{"formula": "TiBaLi2O4", "sg": "Pnma", "xc": "ML-r²SCAN", "modulus of elasticity in shear [GPa]": 35.0}
{"formula": "Mo3Mg6S10O5", "sg": "P-6m2", "xc": "ML-r2SCAN+rVV10", "modulus of elasticity in shear [GPa]": 35.6}
{"formula": "Ni2RhV", "sg": "P4/mmm", "xc": "ML-r²SCAN", "modulus of elasticity in shear [GPa]": 121}
{"formula": "SnAu2Ca2", "sg": "P-31m", "xc": "ML-r²SCAN", "modulus of elasticity in shear [GPa]": 24.4}
{"formula": "Be2KP3O10", "sg": "C2/c", "xc": "ML-r²SCAN", "modulus of elasticity in shear [GPa]": 29.6}
{"formula": "Al2Mg3Ge3O12", "sg": "P63mc", "xc": "ML-r²SCAN", "modulus of elasticity in shear [GPa]": 87}
{"formula": "TiZrSi4Ge4O20", "sg": "P312", "xc": "ML-r²SCAN", "modulus of elasticity in shear [GPa]": 77}
{"formula": "Bi2SiO4Se", "sg": "C2/m", "xc": "ML-r2SCAN+rVV10", "modulus of elasticity in shear [GPa]": 34.2}